Estimates from a network trained on simulations for possibly hypothetical materials

We ran ML-r2SCAN+rVV10 on 1L PbI2 contacted by 1T-TaSe2 and found that its unrelaxed work of separation W_sep is 0.21 J m⁻².
When monolayer arsenene on Cu(111) is calculated with ML-r2SCAN+rVV10, the unrelaxed work of separation W_sep is 1.22 J m⁻².
When 1L phosphorene contacted by graphite is calculated with ML-r2SCAN+rVV10, the unrelaxed work of separation W_sep is 0.34 J m⁻².
We ran ML-r2SCAN+rVV10 on monolayer HfSe2 on Ru(10-11) and found that its unrelaxed work of separation W_sep is 1.45 J m⁻².
We ran ML-r2SCAN+rVV10 on monolayer α-In2Se3 (octahedral In down) on HfN(100) and found that its unrelaxed work of separation W_sep is 2.49 J m⁻².
When 1L h-BN contacted by Ru(10-11) is calculated with ML-r2SCAN+rVV10, the unrelaxed work of separation W_sep is 0.66 J m⁻².
We ran ML-r2SCAN+rVV10 on monolayer MoS2 on As(0001) and found that its unrelaxed work of separation W_sep is 0.28 J m⁻².
When 1L WS2 contacted by NiSi2(111) is calculated with ML-r2SCAN+rVV10, the unrelaxed work of separation W_sep is 0.35 J m⁻².
We ran ML-r2SCAN+rVV10 on monolayer BiOCl on Ru(10-11) and found that its unrelaxed work of separation W_sep is 0.64 J m⁻².
We ran ML-r2SCAN+rVV10 on 1L Bi2Te3 contacted by Au(100) and found that its unrelaxed work of separation W_sep is 0.86 J m⁻².
We ran ML-r2SCAN+rVV10 on 1L MoSe2 contacted by Ag(100) and found that its unrelaxed work of separation W_sep is 0.75 J m⁻².
We ran ML-r2SCAN+rVV10 on 1L α-In2Se3 (octahedral In down) contacted by Ti(0001) and found that its unrelaxed work of separation W_sep is 6.53 J m⁻².
When 1L BiOCl contacted by NiTe2 is calculated with ML-r2SCAN+rVV10, the unrelaxed work of separation W_sep is 0.23 J m⁻².
When 1L GeSe contacted by TaC(100) is calculated with ML-r2SCAN+rVV10, the unrelaxed work of separation W_sep is 0.90 J m⁻².
When monolayer WS2 on TiN(100) is calculated with ML-r2SCAN+rVV10, the unrelaxed work of separation W_sep is 0.66 J m⁻².
We ran ML-r2SCAN+rVV10 on 1L phosphorene contacted by Sb(01-12) and found that its unrelaxed work of separation W_sep is 0.40 J m⁻².
When monolayer PtSe2 on NbSe2 is calculated with ML-r2SCAN+rVV10, the unrelaxed work of separation W_sep is 0.31 J m⁻².
When 1L GaSe contacted by Td-MoTe2 is calculated with ML-r2SCAN+rVV10, the unrelaxed work of separation W_sep is 0.23 J m⁻².
When 1L SnO contacted by Cu(110) is calculated with ML-r2SCAN+rVV10, the unrelaxed work of separation W_sep is 1.23 J m⁻².
When 1L InSe contacted by Re(10-10) is calculated with ML-r2SCAN+rVV10, the unrelaxed work of separation W_sep is 4.04 J m⁻².
We ran ML-r2SCAN+rVV10 on monolayer WSi2N4 on PdTe2 and found that its unrelaxed work of separation W_sep is 0.27 J m⁻².
We ran ML-r2SCAN+rVV10 on 1L MoSSe (Se side down) contacted by In(001) and found that its unrelaxed work of separation W_sep is 0.41 J m⁻².
We ran ML-r2SCAN+rVV10 on 1L SnS2 contacted by MoSi2(110) and found that its unrelaxed work of separation W_sep is 2.64 J m⁻².
We ran ML-r2SCAN+rVV10 on 1L ZrS3 contacted by Y(0001) and found that its unrelaxed work of separation W_sep is 5.94 J m⁻².